tetragonal EuPbSn (P4/nmm, #129); ML-r2SCAN+rVV10; unscreened plasma energy of free electrons: 3.6 eV
Pb2As2O7 (P-1); ML-r2SCAN shifted to the HSE06 gap; birefringence at 589 nm: 0.04